Estimates, from a fitted model

# ML-estimated formation enthalpy [eV per atom]; ML-estimated thermal conductivity λ [W/(m K)]
TaRbN₂, -1.01 4.98
Ti₃Y₅, -0.07 3.88
Al₄Si₃, -0.04 8.2
W₃SiO, -0.49 13.7
NH4Fe(SO4)2, -1.24 1.78
TbOF, -4.21 5.00
Eu0.92La0.08SrO2.968, -3.17 2.77
Pt4F8O9, -0.77 5.1
Be₂Ba₃O₅, -3.03 2.20
Y3AlGa2CoO10, -3.08 2.92
SnBe₂, 0.09 43.2
MgH₂WO₅, -2.04 2.45
Fe₂Pr₄O₉, -3.07 3.76
SIFe, -0.43 3.37
Mo₂Na₂O₇, -2.10 2.18
WK₃N₃, -0.54 2.25